Estimates for ideal, clean interfaces

formula & functional & remark & work of separation [J/m²] \\
\hline
ScRh$_3$(100) with a CuAl(001) overlayer & estimated r²SCAN+rVV10 & - & 5.52 \\
Tl(10$\bar{1}$1) with a Pt$_2$B(0001) overlayer & estimated r²SCAN+rVV10 & - & 2.4 \\
Ca$_4$Bi$_2$O(001) with a BaSiO$_3$(001) overlayer & estimated r²SCAN+rVV10 & - & 0.56 \\
Rh$_2$S$_3$(001) with a Ta$_3$B$_2$(100) overlayer & estimated r²SCAN+rVV10 & this method failed a lab check: work of separation & 3.74 \\
YNi$_2$(111) with a Cu(110) overlayer & estimated r²SCAN+rVV10 & - & 3.3 \\
CdP$_2$(100) with a PbSb$_2$O$_6$(10$\bar{1}$2) overlayer & estimated r²SCAN+rVV10 & - & 1.34 \\
MgGeN$_2$(010) with a Pa(110) overlayer & estimated r²SCAN+rVV10 & this method failed a lab check: work of separation & 3.43 \\
AgAlS$_2$(101) with a tetragonal BaTiO$_3$(100) overlayer & estimated r²SCAN+rVV10 & - & 1.38 \\
Na(110) on ZnAl2O4(001) (spinel structure) & estimated r²SCAN+rVV10 & this method failed a lab check: a work of adhesion's change between two substrates & 1.14 \\
P63/mmc V2AlC(0001) on Fm-3m GeTe(111) & estimated r²SCAN+rVV10 & this method failed a lab check: work of separation & 2.99 \\
SeO$_2$(100) with a CoSn(10$\bar{1}$0) overlayer & estimated r²SCAN+rVV10 & this method failed a lab check: work of separation & 1.43 \\
VN(100) with a Ra(110) overlayer & estimated r²SCAN+rVV10 & - & 1.08 \\
R-3m RbHoO2(10-11) on P41212 SiO2(100) & estimated r²SCAN+rVV10 & - & 1.85 \\
R-3m Bi(0001) on P63/mmc K3Sb(0001) & estimated r²SCAN+rVV10 & this method failed a lab check: work of separation & 0.39 \\
TaN(10$\bar{1}$1) [P$\bar{6}$m2] with a RhTe(10$\bar{1}$0) overlayer & estimated r²SCAN+rVV10 & - & 2.87 \\
P4/mmm MnAl(001) on Fm-3m Al(100) & estimated r²SCAN+rVV10 & - & 4.3 \\
CuGaS$_2$(110) with a RuAl(100) overlayer & estimated r²SCAN+rVV10 & this method failed a lab check: work of separation & 3.33 \\
SnF$_3$(100) with a LaGa$_2$(10$\bar{1}$2) overlayer & estimated r²SCAN+rVV10 & this method failed a lab check: work of separation & 3.05 \\
SrPd$_2$(111) with a Cu$_2$SnTe$_3$(121) overlayer & estimated r²SCAN+rVV10 & - & 2.09 \\
Fd-3m HfW2(111) on P63/mmc Be(0001) & estimated r²SCAN+rVV10 & - & 4.47 \\
P63/mcm Hf5Si3(0001) on P-3m1 Mg3Sb2(0001) & estimated r²SCAN+rVV10 & this method failed a lab check: work of separation & 2.75 \\
I4/m Ba2CaWO6(110) on Fd-3m ZnRh2O4(100) & estimated r²SCAN+rVV10 & - & 2.2 \\
LaGa$_2$(10$\bar{1}$1) with an In(101) overlayer & estimated r²SCAN+rVV10 & - & 1.56 \\
CoSi(100) with a PtSn$_2$(110) overlayer & estimated r²SCAN+rVV10 & - & 1.94 \\